Values estimated by a neural network for possibly hypothetical materials

selenium oxydifluoride(10-1) [#4] by ML-r2SCAN+rVV10 → surface energy 0.24 J/m²
Y2PtSb(120) [#38] by ML-DFT (r2SCAN) → surface energy 1.02 J/m²
RhSb3 [Im-3], (310) surface by ML-r2SCAN+rVV10 → surface energy 1.19 J/m²
Sr2InGe2(110) [#127] by ML-DFT-PBEsol → surface energy 0.73 J/m²
Mg2Sc3Te3I3Cl12(001) [#2] by ML-DFT (r2SCAN) → surface energy 0.04 J/m²
Y3Sc5(100) [#123] by ML-DFT (r2SCAN) → surface energy 1.11 J/m²
Cu8Si(211) [#139] by ML-DFT (r2SCAN) → surface energy 1.68 J/m²
Ge2BPb(116) [#122] by ML-DFT (r2SCAN) → surface energy 0.56 J/m²
monocalcium gallate(100) [#227] by ML-DFT-PBEsol → surface energy 0.84 J/m²
V2CoGa(111) [#123] by ML-DFT (r2SCAN) → surface energy 2.18 J/m²
BaY2Te3(01-12) [#164] by ML-r2SCAN+rVV10 → surface energy 0.48 J/m²
K2Na2TlIrCl11(010) [#43] by ML-DFT (r2SCAN) → surface energy 0.14 J/m²
KInMo2O8(010) [#60] by ML-DFT (r2SCAN) → surface energy 0.25 J/m²
Ba2AlSnS5(130) [#36] by ML-r2SCAN+rVV10 → surface energy 0.48 J/m²
BaSr7Al4P4O24(120) [#81] by ML-DFT (r2SCAN) → surface energy 1.13 J/m²
CaHf2N2(01-18) [#166] by ML-DFT (r2SCAN) → surface energy 1.43 J/m²